Predictions of a model fitted to DFT for possibly hypothetical materials (not first-principles results)

Calculations on orthorhombic Bi2GeO5(100) on top of cubic GaN(110) with ML-r2SCAN+rVV10 with HSE06 band edges yield a valence offset (film less substrate) of -0.97 eV.
Calculations on trigonal HfSe2(0001) on top of trigonal CaMg2N2(0001) with ML-r2SCAN+rVV10 with HSE06 band edges yield a valence offset (film less substrate) of -0.43 eV.
With ML-r2SCAN+rVV10 with HSE06 band edges, we obtain for monoclinic AlGa3N4(010) [wurtzite (11-20)] on top of trigonal HfS2(0001) a valence offset (film less substrate) of 0.48 eV.
With ML-r2SCAN+rVV10 with HSE06 band edges, we obtain for R-3c TeO3(10-11) on P2/c ScTaO4(010) a valence offset (film less substrate) of -0.59 eV.
Calculations on monoclinic TiS3(10-1) on top of orthorhombic CaSO4(100) with ML-r2SCAN+rVV10 with HSE06 band edges yield a valence offset (film less substrate) of 3.33 eV.
With ML-r2SCAN+rVV10 with HSE06 band edges, we obtain for HfO2(011) (Pbca) on top of tetragonal CuGaS2(101) a valence offset (film less substrate) of -2.83 eV.
Calculations on cubic C(110) on top of cubic ZnAl2O4(110) with ML-r2SCAN+rVV10 with HSE06 band edges yield a valence offset (film less substrate) of 1.79 eV.
With ML-r2SCAN+rVV10 with HSE06 band edges, we obtain for hexagonal CdS(10-10) on top of cubic ScAuSn(100), coincidence cell 2 a valence offset (film less substrate) of -2.18 eV.
With ML-r2SCAN+rVV10 with HSE06 band edges, we obtain for tetragonal BaTe2(112) on top of cubic Ge(100), coincidence cell 4 a valence offset (film less substrate) of -0.52 eV.
With ML-r2SCAN+rVV10 with HSE06 band edges, we obtain for cubic GeTe(100) on top of tetragonal AlInAs2(001) [zincblende (100)] a valence offset (film less substrate) of 0.71 eV.
With ML-r2SCAN+rVV10 with HSE06 band edges, we obtain for tetragonal AlInAs2(112) [zincblende (110)] on top of cubic Cs2PbCl6(111) a valence offset (film less substrate) of 2.04 eV.
Calculations on C2221 Y3TaO7(010) on P63mc CdSe(11-20) with ML-r2SCAN+rVV10 with HSE06 band edges yield a valence offset (film less substrate) of -1.07 eV.
Calculations on Fd-3m Si(110) on R-3m NaN3(01-12) with ML-r2SCAN+rVV10 with HSE06 band edges yield a valence offset (film less substrate) of 3.08 eV.
With ML-r2SCAN+rVV10 with HSE06 band edges, we obtain for antifluorite Na2O(111) on top of GaSe(0001) (P6_3/mmc) a valence offset (film less substrate) of 0.71 eV.
Calculations on rhombohedral KHoS2(0001) on top of cubic Si(111) with ML-r2SCAN+rVV10 with HSE06 band edges (remark: 4f levels left out) yield a valence offset (film less substrate) of 0.10 eV.
Calculations on Ia-3 Lu2O3(100) on Fm-3m CaS(100) with ML-r2SCAN+rVV10 with HSE06 band edges yield a valence offset (film less substrate) of -1.46 eV.
Calculations on rhombohedral BaTiF6(01-12) on top of cubic CsF(110) with ML-r2SCAN+rVV10 with HSE06 band edges yield a valence offset (film less substrate) of -2.25 eV.
With ML-r2SCAN+rVV10 with HSE06 band edges, we obtain for P21/c LaTaO4(100) on Pnma NaMgF3(010) a valence offset (film less substrate) of 2.54 eV.
With ML-r2SCAN+rVV10 with HSE06 band edges, we obtain for trigonal ZrS2(0001) on top of rhombohedral RbHoO2(10-14) (remark: 4f levels left out) a valence offset (film less substrate) of -0.54 eV.
With ML-r2SCAN+rVV10 with HSE06 band edges, we obtain for F-43m InP(100) on P63/mmc AgAlO2(10-10) a valence offset (film less substrate) of 1.69 eV.
With ML-r2SCAN+rVV10 with HSE06 band edges, we obtain for orthorhombic CaZrO3(010) on top of orthorhombic Ta3N5(001) a valence offset (film less substrate) of -1.76 eV.
With ML-r2SCAN+rVV10 with HSE06 band edges, we obtain for cubic NaCl(110) on top of rhombohedral NaHoS2(0001) (remark: 4f levels left out) a valence offset (film less substrate) of -2.17 eV.
With ML-r2SCAN+rVV10 with HSE06 band edges, we obtain for trigonal CaZn2P2(0001) on top of hexagonal Na3P(0001) a valence offset (film less substrate) of 0.39 eV.
With ML-r2SCAN+rVV10 with HSE06 band edges, we obtain for cubic SiGe(110) on top of hexagonal GaN(11-20) a valence offset (film less substrate) of 2.09 eV.
Calculations on hexagonal InGaO3(11-20) on top of trigonal HfS2(0001) with ML-r2SCAN+rVV10 with HSE06 band edges yield a valence offset (film less substrate) of 0.09 eV.
Calculations on orthorhombic BaZnOS(010) on top of cubic Li2S(110), coincidence cell 3 with ML-r2SCAN+rVV10 with HSE06 band edges yield a valence offset (film less substrate) of -0.11 eV.
Calculations on tetragonal SnO2(100) on top of cubic NaBr(110), coincidence cell 2 with ML-r2SCAN+rVV10 with HSE06 band edges yield a valence offset (film less substrate) of -0.93 eV.
With ML-r2SCAN+rVV10 with HSE06 band edges, we obtain for orthorhombic ZnSiN2(010) on top of hexagonal MoTe2(0001) a valence offset (film less substrate) of -1.79 eV.
Calculations on cubic CdTe(111)A on top of cubic Lu2O3(110) with ML-r2SCAN+rVV10 with HSE06 band edges yield a valence offset (film less substrate) of 2.05 eV.
Calculations on Cmc21 Sr2Nb2O7(010) on Fm-3m ThO2(111) with ML-r2SCAN+rVV10 with HSE06 band edges yield a valence offset (film less substrate) of -1.04 eV.
Calculations on tetragonal ZrO2(001) on top of cubic KMgF3(100) with ML-r2SCAN+rVV10 with HSE06 band edges yield a valence offset (film less substrate) of 1.38 eV.
With ML-r2SCAN+rVV10 with HSE06 band edges, we obtain for rhombohedral RbDyS2(10-14) on top of tetragonal PdS(001) (remark: 4f levels left out) a valence offset (film less substrate) of -0.42 eV.